Neural-network predictions (not calculations):

Task: estimate the ML-r2SCAN result for Ta4Fe2C [Fd-3m].
Answer: rms Fermi velocity 1.81 ×10⁵ m/s

Task: estimate the ML-r2SCAN result for cubic Mg3 Mn4 Pt27 Zr2 [P-43m, No. 215].
Answer: rms Fermi velocity 3.47 ×10⁵ m/s

Task: estimate the ML-r2SCAN result for orthorhombic Ge2 Pa1 Zn1 [Pnma, No. 62].
Answer: rms Fermi velocity 2.76 ×10⁵ m/s

Q: What does ML-r2SCAN give for hexagonal Ag4 Al2 Ni1 Y1 [P63mc, No. 186]?
A: The rms Fermi velocity is 5.56 ×10⁵ m/s.

Q: What does ML-r2SCAN give for hexagonal Ge1 Sc1 Ta1 [P-62m, No. 189]?
A: The rms Fermi velocity is 2.95 ×10⁵ m/s.

Q: What does ML-r2SCAN give for orthorhombic Sc1 Zn4 Zr1 [Immm, No. 71]?
A: The rms Fermi velocity is 4.47 ×10⁵ m/s.

Q: What does ML-r2SCAN give for rhombohedral Ca2 Mg8 Pd5 Zn2 [R-3m, No. 166]?
A: The rms Fermi velocity is 6.78 ×10⁵ m/s.

Task: estimate the ML-r2SCAN result for rhombohedral C4 Mo1 Zr3 [R-3m, No. 166].
Answer: rms Fermi velocity 4.08 ×10⁵ m/s